Machine-learning estimates for materials that may not exist

## RuNiYGe2 [P4/nmm]
ML-r²SCAN results
plasma energy ħω_p: 3.93 eV

## RhPb on Si(111)
ML-r²SCAN with HSE06 band edges results
remark: this method failed a lab check
Schottky barrier height for electrons: 0.59 eV